Properties predicted by machine learning for real and hypothetical materials:

With ML-DFT (r2SCAN), we obtain for IrAsSe (space group Pca21) a clamped-ion permittivity ε∞ computed with the r2SCAN functional of 15.1.